Machine-learning estimates.

monoclinic ZrSrGe2O7 in Cc, T = 300 K by ML-DFT (r2SCAN) → frequency at 90% cumulative lattice thermal conductivity 268 1/cm
orthorhombic NbTi3Ge2 in Cmmm by ML-DFT (r2SCAN) → K/μ 2.19
orthorhombic BiYTe3 in F222, T = 300 K by ML-r²SCAN+rVV10 → % of heat-carrying phonon scattering from 4ph processes 6.4
Pt (111) on top of Hf-terminated HfB2 (0001) (aluminium diboride structure) by ML-r²SCAN+rVV10 (remark: this method failed a lab check) → contact angle θ 0 degrees
trigonal V6ZrCs2O18 in P-3m1 by ML-DFT (r2SCAN) → average volume per atom 18.1 Å³ per atom
Y3MgRhIr2Si2 in Amm2 by ML-DFT (r2SCAN) → K/μ 2.75
hexagonal Co4Fe3Al in P6/m by ML-DFT (r2SCAN) → worst-axis ρ0λ 13.4 ×10⁻¹⁶ Ω m²
trigonal Pd7Ta2K7I7O47 in P312 by ML-DFT (r2SCAN) → hole DOS mass mdh 14.5 m_e
Cu3Au (111) on top of PbWO4 (101) (scheelite structure) by ML-r²SCAN+rVV10 (remark: this method failed a lab check) → work of adhesion (limited to the metal's work of cohesion) 0.59 J/m²
CrB31P32 in Cmm2 by ML-r²SCAN+rVV10 → largest atom-resolved magnetic moment 2.37 μ_B
tetragonal Ba2SeF2 in I4/mmm by ML-r²SCAN+rVV10 and r²SCAN → total integrated IR intensity 1183 km/mol
trigonal Y3SiSe2 in P-3m1 by ML-DFT (r2SCAN) → min. plasma freq. 3.64 eV
monoclinic CdMg3La8As4O24 in Cm by ML-hybrid DFT (HSE06) → reflectivity below the band gap 0.120
Zn2P2S7 in C2 by ML-DFT (r2SCAN) → largest piezoelectric shear constant d 5.8 pC/N
amorphous In79Ga17Sn4 oxide by ML-r²SCAN+rVV10 (remark: a learned potential made the glass) → average cation CN 5.48
Sr6EuGaSe5 in Pmmn by ML-DFT (r2SCAN) → imaginary part of the dielectric function at 633 nm 2.6
Ca4FeBi in C2/c by ML-DFT (r2SCAN) → mass density 3.65 g/cm^3
orthorhombic Sn5Rh4Ca in Immm by ML-DFT (r2SCAN) → cohesive energy 4.59 eV/atom
YScO3 (100) covered by Mo (111) by ML-r²SCAN+rVV10 with HSE06 band edges (remark: this method failed a lab check) → φBp 4.13 eV
rhombohedral K8At5Cl3 in R-3m by ML-r²SCAN+rVV10 → effective hole mass parallel to the ab plane 1.42 m_e
tetragonal Ba2TeF2 in I4/mmm by ML-r²SCAN and r²SCAN+rVV10 → ionic dielectric constant ε_ion 6.9
orthorhombic ZnPtIrHf in Pmmm by ML-DFT (r2SCAN) → optical reflectivity R at 650 nm 51.5 %
monoclinic In13V in C2/m by ML-DFT (r2SCAN) → imaginary part of the dielectric function at 633 nm 31.7
Ni2MnSe3 in P21/m by ML-r²SCAN+rVV10 → Fermi velocity vF (rms) 2.63 ×10⁵ m/s
tetragonal Sn4Ga3AgSr2 in P-4m2 by ML-DFT (r2SCAN) → L* value 81.1
orthorhombic AlAg2Y6 in Immm by ML-DFT (r2SCAN) → L* value 78.8
BeCoAlO4 in P4122 by ML-r²SCAN+U → ν 0.249
Li4AuBr3 in Cmmm by ML-r²SCAN+rVV10 shifted to the HSE06 gap → α_dir(589 nm) 0.0 per μm
orthorhombic NiCuNb in Amm2 by ML-DFT (r2SCAN) → absorption cross section per particle volume (C_abs/V) for a small sphere immersed in water, 400 to 700 nm 11.8 μm²/μm³
orthorhombic Yb2I3 in Pnma by ML-r²SCAN+rVV10 → ν 0.262
rhombohedral BaCs6SiO5 in R-3m by ML-r²SCAN+rVV10 → cohesive energy 3.82 eV/atom
rhombohedral Sn2Be3TaTe4S2 in R-3m by ML-DFT (r2SCAN) → largest gap in the vibrational density of states (VDOS) 117 1/cm